# Approximate values from a learned model for possibly hypothetical materials (not calculations)

Compound, Symmetry, System, Theory, Result
tetragonal Al4AuPd5, "P4/mmm, tetragonal", -, ML-r2SCAN, Poisson ratio 0.367
orthorhombic BiCsSn, "Cmc21, orthorhombic", point defect Zn_i, "ML-r2SCAN+rVV10, against HSE06's band edges", "deepest defect transition level, from the nearer of the VBM and CBM 0.258 eV"
SrRa4, C2/m, -, ML-r2SCAN, universal anisotropy index A^U 2.59
Rb2CuVO4, C2/m, -, ML-r2SCAN, vibrational free energy at 50 K 53.8 meV atom⁻¹